According to ML-r2SCAN with HSE06 band edges, the Ni$_{Ga}$ defect in As7 Ga8 Sb1 in F$\bar{4}$3m (remark: further charges may be stable) has a (0/-1) defect level above the top of the valence band of 0.23 eV.
At the ML-r2SCAN+rVV10 with HSE06 band edges level, HfSe$_{3}$ (001) grown on Ga$_{2}$Se$_{3}$ (010) shows a valence band step from the substrate to the film of -0.29 eV.